Estimates from a network trained on simulations for real and hypothetical materials

formula, functional, remark, density [g/cm3]
"non-crystalline ZnO–SiO2–Ga2O3–WO3 (42.6 mol% ZnO, 30.6 mol% SiO2, 9.3 mol% Ga2O3, 17.5 mol% WO3)", ML-r²SCAN+rVV10, a learned potential made the glass, 4.68
amorphous Ti54Si26Ta20 oxide, ML-r²SCAN+rVV10, a learned potential made the glass, 4.30